# Machine-learning estimates for possibly hypothetical materials

Calculations on La$_{2}$GeI$_{2}$(0001) with a Nd$_{2}$O$_{2}$Te(103) overlayer with ML-r²SCAN+rVV10 (remark: this method failed a lab check) yield a work of separation of 0.3 J/m^2.
With ML-r²SCAN+rVV10, we obtain for AgCuS(110) with a CdO(100) overlayer, fit 2 (remark: this method failed a lab check) a work of separation of 0.9 J/m^2.
With ML-r²SCAN+rVV10, we obtain for Cmc21 MoP2(010) on P-4m2 AlGaAs2(112) [zincblende (110)] (remark: this method failed a lab check) a work of separation of 1.0 J/m^2.
With ML-r²SCAN+rVV10, we obtain for KO(010) with a Ti$_{2}$C(100) overlayer (remark: this method failed a lab check) a work of separation of 2.6 J/m^2.
Calculations on YN(100) with a Li(100) overlayer with ML-r²SCAN+rVV10 (remark: this method failed a lab check) yield a work of separation of 1.1 J/m^2.
Calculations on Bi$_{2}$Al$_{4}$O$_{9}$(100) with a GaSb(111)A overlayer with ML-r²SCAN+rVV10 (remark: this method failed a lab check) yield a work of separation of 0.9 J/m^2.
Calculations on LaN(100) with a LaOF(100) overlayer with ML-r²SCAN+rVV10 (remark: this method failed a lab check) yield a work of separation of 1.1 J/m^2.
Calculations on AgCu$_{2}$PS$_{4}$(010) with a cubic LaAlO$_{3}$(110) overlayer with ML-r²SCAN+rVV10 (remark: this method failed a lab check) yield a work of separation of 0.7 J/m^2.
Calculations on Li$_{3}$NbO$_{4}$(100) with a Na$_{2}$S(111) overlayer with ML-r²SCAN+rVV10 (remark: this method failed a lab check) yield a work of separation of 0.5 J/m^2.
With ML-r²SCAN+rVV10, we obtain for MgBr$_{2}$(0001) with a TbPO$_{4}$(100) overlayer, fit 2 (remark: this method failed a lab check) a work of separation of 0.3 J/m^2.
Calculations on NiSi$_{3}$P$_{4}$(102) with a PdCoO$_{2}$(0001) overlayer with ML-r²SCAN+rVV10 (remark: this method failed a lab check) yield a work of separation of 4.0 J/m^2.
With ML-r²SCAN+rVV10, we obtain for rhombohedral Ga$_{2}$O$_{3}$(01$\bar{1}$2) with a BeAl$_{2}$O$_{4}$(010) overlayer (remark: this method failed a lab check) a work of separation of 2.3 J/m^2.
With ML-r²SCAN+rVV10, we obtain for I41md NbP(101) on P4/nmm SmSF(001) (remark: this method failed a lab check) a work of separation of 1.2 J/m^2.
Calculations on MoSe$_{2}$(0001) with a RbCl(110) overlayer, fit 2 with ML-r²SCAN+rVV10 (remark: this method failed a lab check) yield a work of separation of 0.2 J/m^2.
With ML-r²SCAN+rVV10, we obtain for CaF$_{2}$(111) with a La$_{2}$O$_{2}$Te(101) overlayer (remark: this method failed a lab check) a work of separation of 0.4 J/m^2.
Calculations on Cu$_{3}$TaSe$_{4}$(110) with a cubic La$_{2}$O$_{3}$(110) overlayer with ML-r²SCAN+rVV10 (remark: this method failed a lab check) yield a work of separation of 0.9 J/m^2.
Calculations on F-43m TiPtSn(110) on I41md TaAs(001) with ML-r²SCAN+rVV10 (remark: this method failed a lab check) yield a work of separation of 4.1 J/m^2.
Calculations on Cmc21 Cs2S3(110) on Fm-3m Na2Se(110), fit 2 with ML-r²SCAN+rVV10 (remark: this method failed a lab check) yield a work of separation of 0.3 J/m^2.
With ML-r²SCAN+rVV10, we obtain for C2/c ZnSiO3(100) on I-42d CuInTe2(001) (remark: this method failed a lab check) a work of separation of 0.8 J/m^2.
With ML-r²SCAN+rVV10, we obtain for I4/mmm Gd2BiO2(001) on Cmc21 Si2N2O(110), fit 2 (remark: this method failed a lab check) a work of separation of 2.4 J/m^2.
With ML-r²SCAN+rVV10, we obtain for CuAl$_{2}$(110) with a LaOCl(001) overlayer (remark: this method failed a lab check) a work of separation of 0.4 J/m^2.
Calculations on Na$_{2}$S$_{5}$(011) with an Y$_{5}$Ge$_{3}$(10$\bar{1}$0) overlayer with ML-r²SCAN+rVV10 (remark: this method failed a lab check) yield a work of separation of 3.8 J/m^2.
With ML-r²SCAN+rVV10, we obtain for P4/mmm FePt(100) on P213 CoSi(111) (remark: this method failed a lab check) a work of separation of 4.5 J/m^2.
With ML-r²SCAN+rVV10, we obtain for YbPd(111) with an AlN(10$\bar{1}$0) overlayer (remark: this method failed a lab check) a work of separation of 2.4 J/m^2.